Learned estimates of DFT results

ML-r2SCAN+rVV10 shifted to the HSE06 gap run on AcMgInTe3 in Cmcm finished: η_max of an ideal 0.5 μm thick solar cell (direct transitions only) = 15 %
ML-r2SCAN shifted to the HSE06 gap+SOC run on P3Mg2Cr3O14 in R-3m, #166 finished: η_max of an ideal 0.5 μm thick solar cell (direct transitions only) = 3 %
ML-r2SCAN+rVV10 and r2SCAN run on Y2Lu2SeS5 in P-3m1, #164 finished: Fröhlich coupling constant α for holes = 1.7
ML-DFT (r2SCAN) run on CaRb2CuF6 in P21/c, #14 finished: elastic modulus c33 = 86 GPa
ML-DFT (r2SCAN) run on Pt9Si2Sn in P4/mmm, #123 finished: optical absorption per unit volume of a small spherical particle in water between 400 and 700 nm = 7.9 μm²/μm³
ML-DFT (r2SCAN) run on ScHf2GaIr2Al3 in Amm2 finished: optical reflectivity R at 650 nm = 56 %
ML-DFT (r2SCAN) run on CaYSi2 in Pmma finished: interband imaginary permittivity ε″ at 3 eV = 13
ML-r2SCAN+rVV10 run on Sr2GeSe4 in P-1, #2 finished: m*_DOS,h = 1.9 m₀